Estimates for ideal, clean interfaces

[ML-estimated r²SCAN+rVV10] P4/mbm Hf₃Si₂(110) covered by P6₃/mcm Ti₅Si₃(101̄0): work per unit area to separate the interface into two free surfaces = 4.14 J m⁻²
[ML-estimated r²SCAN+rVV10] P6₃/mmc Ti(101̄1) covered by I4/mmm TiGa₃(112): work per unit area to separate the interface into two free surfaces = 3.68 J m⁻²
[ML-estimated r²SCAN+rVV10] P6₃/mmc Ru(0001) covered by Fm3̄m GdSb(100): work per unit area to separate the interface into two free surfaces = 2.89 J m⁻²
[ML-estimated r²SCAN+rVV10] Fm-3m RbH(100) on I4/mmm Rb2CaH4(001): work per unit area to separate the interface into two free surfaces = 0.17 J m⁻²
[ML-estimated r²SCAN+rVV10] Pm-3m TiTc(110) on F-43m AlP(110) (remark: this method failed a lab check: work of separation): work per unit area to separate the interface into two free surfaces = 3 J m⁻²
[ML-estimated r²SCAN+rVV10] P-6m2 WN(10-10) on Cmcm TaB(010): work per unit area to separate the interface into two free surfaces = 4.13 J m⁻²
[ML-estimated r²SCAN+rVV10] Fm3̄m CdO(100) covered by P3̄m1 La₂O₃(0001): work per unit area to separate the interface into two free surfaces = 1.06 J m⁻²
[ML-estimated r²SCAN+rVV10] P6/mmm HfB₂(112̄0) covered by P6₃/mmc NiAs(101̄1): work per unit area to separate the interface into two free surfaces = 3.24 J m⁻²
[ML-estimated r²SCAN+rVV10] Fm3̄m CeO₂(111) covered by I4₁md NbP(001) (remark: this method failed a lab check: work of separation): work per unit area to separate the interface into two free surfaces = 3.07 J m⁻²
[ML-estimated r²SCAN+rVV10] F4̄3m ZrCoBi(100) covered by P6₃/mmc Ti₂GaN(101̄1) (remark: this method failed a lab check: work of separation): work per unit area to separate the interface into two free surfaces = 2.24 J m⁻²
[ML-estimated r²SCAN+rVV10] F4̄3m TiCoSb(110) covered by P2₁/c Pb₂O₃(101̄): work per unit area to separate the interface into two free surfaces = 3.68 J m⁻²
[ML-estimated r²SCAN+rVV10] R-3m RbLaO2(10-14) on Fm-3m YN(100): work per unit area to separate the interface into two free surfaces = 0.65 J m⁻²